Approximate values from a learned model.

Calculations on orthorhombic ScSbO2S in Pnma with ML-HSE06+D3 yield a predicted bandgap energy of 2.59 eV.

With ML-r2SCAN+rVV10, we obtain for amorphous P46Zn24Ga19In11 oxide (remark: a learned potential made the glass) an energy of formation ΔE_f of -2.21 eV atom⁻¹.